Approximate values from a learned model for materials that may not exist

Calculations on bilayer AsI3 with ML-r2SCAN+rVV10 (remark: this method failed a lab check) yield a work of separation of 0.209 J/m².
Calculations on lead bromide (001)/aluminum nitride (10-10) with ML-r2SCAN+rVV10 with HSE06 band edges yield a valence offset (film less substrate) of -0.28 eV.
With ML-DFT-r2SCAN, we obtain for tetragonal Mg4ZnCuNiAg [No. 87] a formation energy of -0.12 eV per atom.
With ML-RPBE, we obtain for the (01-15) surface of Sc3Zr4TaN8 [R-3m] an adsorption energy of H by RPBE of -0.45 eV.
With ML-r2SCAN with HSE06 band edges, we obtain for Fe on Ta's site in Ca2Ta2O7 [C2/m] (remark: further charges may be stable) a transition level above valence band (0/-1) of 2.29 eV.
With ML-r2SCAN+rVV10 with HSE06 band edges, we obtain for TiW(110) [bcc (110)] on Cu2HgSiSe4(010) (remark: this method failed a lab check) an electron barrier of 0.26 eV.
With ML-DFT-r2SCAN, we obtain for ZrTaB4 [Immm] a shear modulus of 234 GPa.
Calculations on Cr3Ni3Pd [Cmmm] with ML-DFT-r2SCAN yield a shear modulus of 85 GPa.
Calculations on In0.125Al0.6875Ga0.1875As/Al0.75Ga0.25As0.6875Sb0.3125 on InP(110) with ML-HSE06+SOC (remark: this method failed a lab check) yield an electron barrier from the first layer into the second of 0.26 eV.
With ML-DFT-r2SCAN, we obtain for trigonal La2Au7Zn12 [No. 147] a bulk modulus of 99 GPa.
With ML-DD-r2SCANH with spin-orbit coupling, we obtain for triclinic ordered Ta2In0.125Ga0.875Fe3P [No. 2] a predicted band gap of 0.79 eV.
With ML-DFT-r2SCAN, we obtain for amorphous Ge22S72Te6 (remark: a learned potential made the glass) a static dielectric constant of 6.25.
With ML-DFT-HSE06, we obtain for substitutional yttrium on the calcium site (Y_Ca) in monoclinic CaGa2O4 (remark: further charges may be stable) a transition level above valence band (+1/0) of 4.92 eV.
With ML-r2SCAN+rVV10, we obtain for monoclinic C4H8Cl2SiO2 [No. 15] a mean electron effective mass of 3.2 electron masses.
With ML-r2SCAN+rVV10 with HSE06 band edges, we obtain for tantalum nitride (10-11) (P-6m2) on magnesium stannide (111) (remark: this method failed a lab check) an electron barrier of -0.12 eV.
Calculations on rhombohedral Ba2Al4CdSiAs4Se5 [No. 160] (evaluated at temperature T = 300 K) with ML-DFT-r2SCAN yield an isotopically pure lattice thermal conductivity of 2.21 W/(m K).
Calculations on NdGaO3 [R-3c] with ML-DFT-r2SCAN (remark: without LO-TO splitting) yield a highest zone-center phonon frequency of 722 cm⁻¹.
Calculations on tetragonal Co6Sn9Te8S16 [No. 81] with ML-DFT-HSE06 yield a predicted band gap of 1.36 eV.
Calculations on the (101) surface plane of orthorhombic Sc4PaAs5 [No. 72] with ML-DFT-r2SCAN yield a work function of 3.70 eV.
Calculations on YIr2(111) on lanthanum fluoride selenide (10-12), fit 2 with ML-r2SCAN+rVV10 with HSE06 band edges (remark: this method failed a lab check) yield an electron barrier of 0.12 eV.
With ML-DFT-r2SCAN, we obtain for the (150) surface plane of orthorhombic ZrWB3 [No. 63] a surface energy of 2.84 J/m².
Calculations on amorphous 73SiO2–27MgO (mol%) with ML-DFT-r2SCAN (remark: a learned potential made the glass) yield a formation energy of -2.91 eV/atom.
With ML-r2SCAN+rVV10, we obtain for amorphous Ge61Sn30La9 oxide (remark: a learned potential made the glass) a density of 5.08 g/cm³.
With ML-DFT-HSE06, we obtain for rhombohedral BONH2 [No. 146] (remark: without LO-TO splitting) a highest zone-center phonon frequency of 3639 cm⁻¹.